Q: What does ML-r²SCAN give for TlNiAlBr6 (P-1)?
A: The volume per atom is 32 Å^3/atom.

Q: What does ML-r²SCAN give for Ca2YAu6 (C2/m)?
A: The average imaginary part of the interband relative permittivity (800–2500 nm) is 33.